Neural-network predictions for real and hypothetical materials

| crystal | method | remark | hole barrier from the first layer into the second [eV] |
|---|---|---|---|
| InAs0.3125P0.6875/MgSe heterojunction grown on InP(001) | ML-HSE06 + spin-orbit coupling | this method failed a lab check | 1.57 |
| AlAs0.5625Sb0.4375/Al0.5Ga0.5As0.875Sb0.125 heterojunction grown on GaAs0.9375P0.0625(001) | ML-HSE06 + spin-orbit coupling | this method failed a lab check | 0.20 |
| In0.1875Ga0.8125P/In0.25Al0.0625Ga0.6875As heterojunction grown on GaP0.5Sb0.5(001) | ML-HSE06 + spin-orbit coupling | this method failed a lab check | -0.22 |
| In0.1875Al0.6875Ga0.125N/In0.0625Al0.9375N heterojunction grown on Al0.47Ga0.53N(10−10) | ML-HSE06 + spin-orbit coupling | this method failed a lab check | 0.38 |
| In0.8125Al0.1875As0.625Sb0.375/InP heterojunction grown on GaSb(001) | ML-HSE06 + spin-orbit coupling | this method failed a lab check | 0.51 |
| In0.5Ga0.5As/In0.4375Al0.5625As heterojunction grown on In0.375Al0.625As(001) | ML-HSE06 + spin-orbit coupling | this method failed a lab check | 0.32 |
| Al0.875Ga0.125As/In0.1875Al0.8125As0.4375P0.5625 heterojunction grown on GaAs(110) | ML-HSE06 + spin-orbit coupling | this method failed a lab check | 0.20 |
| Si0.09375Ge0.90625/GaAs0.8125Sb0.1875 heterojunction grown on AlP(110) | ML-HSE06 + spin-orbit coupling | this method failed a lab check | 0.22 |